# A fitted model's guesses for real and hypothetical materials (not first-principles results)

| crystal | symmetry | method | predicted gap slope with log volume [eV] |
|---|---|---|---|
| SrCl₃ | No. 63 | ML-r2SCAN | 1.07 |
| Ca₆OTe₅ | No. 12 | ML-r²SCAN+rVV10 | 2.53 |
| Al₂Sn₃Ru₂O₁₀ | No. 3 | ML-r²SCAN+U | 1.10 |
| C₉H₆S₂ | No. 61 | ML-r²SCAN+rVV10 | 1.28 |
| SbPSe | Pbca | ML-r2SCAN | 3.00 |
| Co₂SrAlF₉ | No. 2 | ML-r²SCAN+rVV10 | 0.84 |
| Cs₂Hg₃Ge₂S₈ | No. 2 | ML-r²SCAN+rVV10 | -0.08 |
| BaAu2SiSe4 | I222 | ML-r²SCAN+rVV10 | 5.56 |
| Cs₂MnCl₆ | No. 225 | ML-r²SCAN+U+rVV10 | 1.04 |
| C₁₂H₁₆I₃NaMnO₁₅ | No. 1 | ML-r²SCAN+U+rVV10 | 1.53 |
| C₇H₁₄F₂O₄ | No. 217 | ML-r²SCAN+rVV10 | -1.61 |
| LiNb₂O₄N | No. 63 | ML-r2SCAN | -0.42 |
| Cs₃AsP₂Se₃O₁₅ | No. 160 | ML-r2SCAN | -0.91 |
| AlGeF₅ | No. 71 | ML-r2SCAN | 2.76 |
| Na3Ca3InP4 | P-1 | ML-r2SCAN | -1.06 |
| Ca2SiB2P2O12 | Cmc21 | ML-r2SCAN | -5.76 |